Formula	Space group	Case	Method	VBM depth below vacuum [eV]
In2Cu2Ag2SeS4	Pmmn	(100) surface, from the bulk band edges	ML-HSE06	5.67